Estimated by a model fitted to DFT

Vacancy-assisted diffusion of substitutional Hf on C sites in silicon carbide [F-43m] (3C, q=-2) was studied in ML-estimated r2SCAN, where its migration barrier equals 4.81 eV.
Within surrogate r2SCAN, migration of the Nb interstitial in zinc oxide (q=+2) is found to have a migration barrier of 1.03 eV.
Ge on Ga's site next to Hf on Ga's site in wurtzite GaN [P63mc] was studied in surrogate HSE06, where its pairing energy (Ge_Ga⁺ + Hf_Ga⁺ → (Ge_Ga–Hf_Ga)²⁺, positive = bound) equals -0.44 eV.
Migration of the Sn interstitial in gallium antimonide (q=+2) was studied in ML-predicted HSE06, where its migration barrier equals 1.23 eV.
Within ML-estimated HSE06, La at the Ge position next to I at the O position in alpha-quartz germanium dioxide [P3121] is found to have a pairing energy (neutral pair from neutral constituents, positive = bound) of 4.71 eV.
Si at the Zr position next to Be at the Zr position in monoclinic zirconia [P21/c] was studied in estimated HSE06 (remark: shallow levels aren't counted), where its (2-/3-) CTL below the CBM equals 0.1 eV.
Within ML-estimated HSE06, a vacancy of Al next to interstitial C in θ-Al2O3 [C2/m] is found to have a pairing energy (V_Al⁺ + C_i²⁺ → (V_Al–C_i)³⁺, positive = bound) of 3.97 eV.
Li on Ga's site next to interstitial Co in beta-Ga2O3 [C2/m] was studied in ML-HSE06 (remark: shallow levels aren't counted), where its acceptor ionization energy (0/-) equals 3.54 eV.
Within ML-estimated HSE06, Se at the As position next to Sb at the Ga position in gallium arsenide (remark: shallow levels aren't counted) is found to have a (3+/+) CTL below the CBM of 0.54 eV.
Within ML-HSE06, Zn at the Y position next to Ta at the Y position in cubic yttrium oxide [Ia-3] is found to have a pairing energy (Ta_Y⁺ + Zn_Y⁻ → (Ta_Y–Zn_Y)⁰, positive = bound) of 0.66 eV.
Within ML-predicted HSE06, a vanadium interstitial defect next to Zr at the Hf position in ferroelectric orthorhombic hafnium oxide is found to have a pairing energy (neutral pair from neutral constituents, positive = bound) of 0.12 eV.
Within surrogate HSE06, a Fe interstitial defect next to a monovacancy in silicon (remark: shallow levels aren't counted) is found to have a (-/2-) CTL below the CBM of 0.04 eV.
A vanadium interstitial defect next to Ga at the Ti position in rutile titanium dioxide [P42/mnm] was studied in ML-estimated HSE06, where its pairing energy (Fermi level at the host's own trapped hole's level, positive = bound) equals 0.38 eV.
Within estimated HSE06, Si at the Al position next to Cu at the Al position in rhombohedral lanthanum aluminate [R-3c] is found to have a pairing energy (Cu_Al⁰ + Si_Al⁺ → (Cu_Al–Si_Al)⁺, positive = bound) of 0.25 eV.
Within ML-HSE06, a substitutional vanadium atom next to a substitutional O atom in carbon [Fd-3m] (remark: shallow levels aren't counted) is found to have a (-/2-) CTL above the VBM of 4.72 eV.
Within estimated HSE06, Fe on In's site next to interstitial Ni in zinc-blende InP [F-43m] is found to have a pairing energy (Fe_In⁰ + Ni_i⁰ → (Fe_In–Ni_i)⁰, positive = bound) of 0.45 eV.
N on B's site next to interstitial F in h-BN [P63/mmc] was studied in ML-HSE06, where its pairing energy (N_B⁺ + F_i⁰ → (N_B–F_i)⁺, positive = bound) equals 4.09 eV.
Within ML-HSE06, a W vacancy next to Sr at the W position in 2H-tungsten diselenide is found to have a pairing energy (Sr_W⁻ + V_W⁻ → (Sr_W–V_W)²⁻, positive = bound) of 2.07 eV.
Re at the Si position next to P at the Si position in alpha-quartz silica was studied in ML-estimated HSE06, where its pairing energy (E_F at the CBM, positive = bound) equals 0.53 eV.
Within ML-r2SCAN, migration of the Au interstitial in aluminum arsenide (q=+1) is found to have a migration barrier of 0.43 eV.
C on N's site next to Ga on Si's site in Si2N2O [Cmc21] was studied in surrogate HSE06, where its pairing energy (C_N⁺ + Ga_Si⁰ → (C_N–Ga_Si)⁺, positive = bound) equals 0.86 eV.
A Cr interstitial defect next to P at the O position in bixbyite indium oxide was studied in surrogate HSE06 (remark: shallow levels aren't counted), where its donor ionization energy (+/0) equals 0.06 eV.
Within surrogate HSE06, a Cl interstitial defect next to Zn at the Al position in aluminum nitride (remark: shallow levels aren't counted) is found to have a (0/-) CTL below the CBM of 1.79 eV.
Y at the Mo position next to I at the S position in 2H-molybdenum disulfide [P63/mmc] was studied in surrogate HSE06, where its pairing energy (E_F at midgap, positive = bound) equals 1 eV.